ML-r2SCAN predicts that monoclinic RbLiTiO3 (#7) has an effective mass (holes) of 5 m0. ML-r2SCAN predicts that the neutral point defect V_Pd in orthorhombic Y3Mg2Pd2 (#65) (Pd-rich) has a formation energy of 2.2 eV. ML-r2SCAN predicts that Re/Ge(001) has a specific interface energy γi of 1.5 J m-2. ML-r2SCAN gives monoclinic MoGeAs (#12) a formation enthalpy of -0.2 eV per atom. ML-HSE06 predicts that the (10-10) surface of LaTiTaO6 (P-31c) (from the bulk band edges) has an ionisation energy of 7.6 eV. ML-r2SCAN gives tetragonal ScRh4Au8 (#139) a B0 of 168 GPa. ML-HSE06 predicts that orthorhombic Hg2ZrS4 (#62) has an estimated energy band gap of 2.0 eV. ML-r2SCAN predicts that tetragonal InNi4Pt9 (#139) has a B0 of 230 GPa. ML-r2SCAN predicts that CuMo/a-ZrO2 (remark: a learned potential made the glass; this method failed a lab check) has a gate electrode EWF of 4.0 eV. ML-r2SCAN+U predicts that the (0001) surface plane of rhombohedral Mg3Ni3ZrO8 (#166) has a surface energy σ of 1.4 J m-2. ML-r2SCAN predicts that the (101) surface plane of tetragonal CeMg8Al4 (#139) has a surface energy σ of 0.9 J m-2. ML-r2SCAN gives GaRe on amorphous Al2O3 (remark: a learned potential made the glass; this method failed a lab check) a gate electrode EWF of 4.1 eV. ML-r2SCAN predicts that tetragonal Mg4RuGa5 (#107) has a plasma frequency of 4.7 eV. ML-r2SCAN+rVV10 predicts that tetragonal Cs2HfI2Br4 (#139) has a formation enthalpy of -1.8 eV per atom. ML-r2SCAN+rVV10 with HSE06 band edges predicts that Fd-3m LaPt2(111) on P4/nmm BiOCl(001) (remark: this method failed a lab check) has an n-type SBH of -0.2 eV. ML-r2SCAN+rVV10 predicts that monoclinic C10H8O2 (#4) has a CBM effective mass of 4 m0. ML-HSE06 gives the (001) surface plane of monoclinic SrVO3 (#11) (from the bulk band edges) an ionisation energy of 4.8 eV. ML-r2SCAN+rVV10 predicts that the (001) surface plane of monoclinic Sc6Bi2Sb6S9O48 (#14) has an ionisation energy of 7.2 eV. ML-HSE06 gives trigonal Na3UN3 (#162) a formation enthalpy of -0.6 eV per atom. ML-r2SCAN predicts that ReO3 on Ga2AsSb(110) has a specific interface energy γi of -1.2 J m-2. ML-r2SCAN predicts that the neutral point defect V_Zn in tetragonal ZnGeAs2 (zinc germanium arsenide) (#122) (Zn-rich) has a formation energy of 2.2 eV. ML-r2SCAN+rVV10 with HSE06 band edges gives Rh(111) on La2O3(0001) (A-type sesquioxide structure) an n-type SBH of 2.6 eV. ML-r2SCAN gives MoTi/a-Al2O3 (remark: a learned potential made the glass) a work of separation W_sep without relaxation of 3.3 J m-2. ML-r2SCAN gives KMgCl3·6H2O (C2/c) an effective mass (holes) of 11 m0. ML-r2SCAN gives the (115) surface plane of tetragonal Co3RuPd2 (#123) a workfunction of 4.9 eV. ML-r2SCAN+rVV10 gives trigonal BaMg2As2(0001)/cubic Cu(100) (remark: this method failed a lab check) an interface separation energy of 1.7 J m-2. ML-r2SCAN predicts that orthorhombic Zn3InGe6Sb6O7 (#21) has a rigidity modulus of 23 GPa. ML-HSE06 predicts that rhombohedral La20Zr9N32 (#155) has a formation enthalpy of -1.5 eV per atom. an ML model of a dielectric-dependent hybrid + spin-orbit coupling gives the interface of β-Al0.75In0.5Ga0.75O3 with β-Al0.25In0.25Ga1.5O3, strained to β-Al1.25In0.25Ga0.5O3 (−201) (remark: this method failed a lab check) a conduction band offset Ec(β-Al0.25In0.25Ga1.5O3) − Ec(β-Al0.75In0.5Ga0.75O3) of -0.1 eV. ML-HSE06 + spin-orbit coupling gives Al0.8125Ga0.1875As/In0.4375Ga0.5625As on GaSb(001) (remark: this method failed a lab check) a valence band offset Ev(Al0.8125Ga0.1875As) − Ev(In0.4375Ga0.5625As) of -0.3 eV. ML-r2SCAN+rVV10 with HSE06 band edges gives K(110) deposited on CaWO4(001) (scheelite structure) an n-type SBH of 0.4 eV. ML-r2SCAN+rVV10 gives amorphous 72.6ZrO2–21Y2O3–6.4B2O3 (mol%) (remark: a learned potential made the glass) a mass density of 5.2 g/cm^3.